Ca8Mg7ZnO16 (space group P-3, No. 147) | ML-r2SCAN | hole effective mass mp*: 3.5 mₑ
AlNSBr3 (space group P21/c) | ML-r²SCAN+rVV10 | hole effective mass mp*: 5.3 mₑ
rubidium hexafluoroarsenate (space group R-3, No. 148) | ML-r2SCAN | hole effective mass mp*: 26.0 mₑ
Ba2TmGaSe5 (space group Cmc21, No. 36) | ML-r2SCAN | hole effective mass mp*: 1.04 mₑ